# Surrogate-model predictions for possibly hypothetical materials

ML-r2SCAN+rVV10 gives amorphous aluminum zinc calcium oxide (Zn/(Al+Zn+Ca) = 0.35, Ca/(Al+Zn+Ca) = 0.13) (remark: a learned potential made the glass) a Young's modulus of 106 GPa.

ML-DFT-r2SCAN predicts that Ce4GeAs2 (I-42d) has an estimated band gap of 0.00 eV.

ML-DFT-r2SCAN gives Ti4AlCN2 (P6_3/mmc) a shear modulus of 156 GPa.

ML-DFT-r2SCAN gives LaY2Ni4Al2 (C2/m) an estimated band gap of 0.00 eV.

an ML model of a dielectric-dependent hybrid + spin-orbit coupling predicts that the BiGaO3/PbTiO3 interface on a (001) SrTiO3 substrate (remark: this method failed a lab check) has a hole barrier from the first layer into the second of -0.23 eV.

ML-r2SCAN+rVV10 gives LiSc2AgTe4Se12 (Cm) a hole mass of 0.61 m_e.

ML-r2SCAN on a learned potential's paths predicts that migration of the B vacancy in Zr3Pd4B3 (P321) (path: the easiest) has a migration barrier of 1.93 eV.

ML-DFT-r2SCAN predicts that MgRu2O6 (P-6m2) (at 300 K) has an isotopically pure lattice thermal conductivity of 14.8 W/(m K).

ML-r2SCAN+rVV10 with HSE06 band edges gives S on As's site in K4Mg3CdAsP3 (P3m1) (in the growth that favours it most) (remark: further charges may be stable) a formation energy with Fermi level in mid gap of 0.43 eV.

ML-HSE06 + spin-orbit coupling gives the Ga0.3125In0.6875As/CdS interface on a (001) GaSb substrate (remark: this method failed a lab check) a hole barrier from the first layer into the second of 1.23 eV.

ML-r2SCAN+U gives Sr3Li2Ta3Mn2V6O22 (C2/m) a bulk modulus of 165 GPa.

ML-r2SCAN+rVV10 predicts that the ordered YTe0.5S2.5 (10-13) surface (P-6m2) has an ionization energy of 5.62 eV.

ML-r2SCAN+rVV10 with HSE06 band edges gives CuAu(101) bonded to rutile-structured MgF2(101) an electron barrier of 3.60 eV.

ML-r2SCAN, quasi-harmonic to first order predicts that HfMnGa2Ni2 (C2/m) has a mean linear thermal expansion at 300 K by r2SCAN of 11.7 10⁻⁶/K.

ML-DFT-r2SCAN gives a neutral C vacancy in ZrNb3Si2C2 (Amm2) (C-rich) a formation energy of 1.25 eV.

ML-r2SCAN with HSE06 band edges predicts that interstitial Sr (Sr_i) in SrGe2O5 (Cmce) (remark: further charges may be stable) has a transition level above valence band (+1/0) of 3.75 eV.